| Formula | Symmetry | Method | Result |
|---|---|---|---|
| Li8N2Te | I41md | ML-r2SCAN shifted to the HSE06 gap + SOC | photon energy hν at the 10 per micron onset of direct absorption 3.76 eV |
| Ru3ZrLa2 | Cmmm | ML-r2SCAN | optical absorption per unit volume of a small spherical particle in water between 400 and 700 nm 12.3 μm²/μm³ |
| Co2GdBaO5 | P4/mmm | ML-r2SCAN+U | DOS at E_F 0.108 per eV per atom |
| CrFeSi2O6 | C2/c | ML-r2SCAN+U | V/N 10.8 Å³/atom |
| Ba2NiAs2 | Fmmm | ML-r2SCAN+rVV10 | energy of the lowest plasmon mode 11.1 eV |
| Ag3YSe3 | R-3 | ML-r2SCAN+rVV10 shifted to the HSE06 gap | photon energy hν at the 10 per micron onset of direct absorption 2.68 eV |
| RuTi4Hf2Dy2 | P2/m | ML-r2SCAN | reflectance (λ = 450 nm) 52.7 % |
| C16H16F6O8 | P3m1 | ML-r2SCAN+rVV10 shifted to the HSE06 gap | birefringence value (Δn) at λ = 589 nm 0.176 |